Properties predicted by machine learning for known or invented materials (not simulated directly).

crystal  space group  system  method  electron work function [eV]
UReB3  P63/mmc  (10-13) surface  ML-r²SCAN  3.82
Nb2Cu3Ge4(30-2)  P21/c  -  ML-r²SCAN  4.55